## amorphous SiO2/HfO2 stack with an oxide layer whose cations are 50% praseodymium and 50% zirconium
ML-r²SCAN results
remark: a learned potential made the glass; this method failed a lab check; the HfO2 is largely crystalline
gate threshold voltage shift: -0.373 V

## amorphous SiO2/HfO2 stack with an oxide layer whose cations are 75% scandium and 25% carbon
ML-r²SCAN results
remark: a learned potential made the glass; this method failed a lab check; the HfO2 is largely crystalline
gate threshold voltage shift: -0.178 V